Surrogate-model predictions

1. alpha-Al2O3 (space group R-3c), single Be interstitial and the Y_Al substitutional defect side by side: ML-estimated HSE06 (remark: shallow levels aren't counted) E_C − ε(-1/-2) 0.04 eV
2. 4H-SiC (space group P63mc), La_Si substitutional defect adjacent to substitutional Ga on the Si site: ML-predicted HSE06 binding energy of the pair in charge state -1 0.22 eV
3. monoclinic HfO2 (space group P21/c), W on Hf's site next to interstitial Co: surrogate HSE06 (remark: shallow levels aren't counted) ε(+1/0) − E_V 4.02 eV
4. HfSiO4 (space group I41/amd), first-neighbour pair formed by Fe on the Si sublattice and Ni substituting for Si: ML-HSE06 (remark: shallow levels aren't counted) transition level above valence band (-3/-4) 5.36 eV